Estimated by a model fitted to DFT

{"formula": "baddeleyite-type hafnia", "case": "defect pair of a Ba dopant on a Hf site and vanadium at an interstitial site", "xc": "estimated HSE06", "binding energy of the complex for Ba_Hf′′ + vanadiumᵢ× → (Ba_Hf-vanadiumᵢ)′′ (positive means attraction) [eV]": 0.44}
{"formula": "θ-Al2O3", "case": "extra Cl atom between lattice sites with the Ga-on-Al substitution as its nearest neighbour", "xc": "ML-predicted HSE06", "remark": "shallow levels aren't counted", "transition level for 0/-1 relative to the VBM [eV]": 3.9}
{"formula": "alpha-quartz SiO2", "sg": "P3221", "case": "substitutional Al on the Si site as a nearest neighbour of interstitial O", "xc": "surrogate HSE06", "binding energy of the neutral pair [eV]": 1.67}
{"formula": "4H-SiC", "case": "Sc substituting for C next to Sc at a C site", "xc": "estimated HSE06", "remark": "shallow levels aren't counted", "thermodynamic +1/0 level above the valence band [eV]": 1.41}
{"formula": "rock-salt MgO", "case": "complex of P replacing a Mg atom and a vacancy on the O site", "xc": "estimated HSE06", "binding energy (positive if they attract) (P_Mg(+1) + v_O(0) → P_Mg–v_O(+1)) [eV]": 0.94}
{"formula": "beta-Ga2O3", "sg": "C2/m", "case": "interstitial Cl in the first coordination shell of S at a site normally held by O", "xc": "ML-predicted HSE06", "remark": "shallow levels aren't counted", "CBM-referenced depth of ε(+1/0) [eV]": 1.3}
{"formula": "anatase TiO2", "case": "diffusing Mo interstitials [+3]", "xc": "ML-predicted r2SCAN", "migration barrier [eV]": 1.48}
{"formula": "zinc-blende InP", "case": "Na at an interstitial site with a single Li atom replacing In as its nearest neighbour", "xc": "estimated HSE06", "binding energy for all-neutral constituents [eV]": 1.82}
{"formula": "wurtzite GaN", "case": "Fe substituting for Ga adjacent to one Mn atom in place of a host Ga atom", "xc": "ML-predicted HSE06", "charge-neutral pair binding energy [eV]": 0.22}
{"formula": "monoclinic ZrO2", "sg": "P21/c", "case": "vacancy left by a missing O atom in the first coordination shell of the O monovacancy", "xc": "estimated HSE06", "remark": "shallow levels aren't counted", "ε(0/-1) above the valence band maximum [eV]": 4.79}
{"formula": "β-Si3N4", "case": "Ga on N's site next to K on Si's site", "xc": "estimated HSE06", "remark": "shallow levels aren't counted", "transition level above valence band (0/-1) [eV]": 2.59}
{"formula": "BN", "sg": "F-43m", "case": "Si_B-Sn_B pair", "xc": "ML-HSE06", "remark": "shallow levels aren't counted", "transition level above valence band (0/-1) [eV]": 5.59}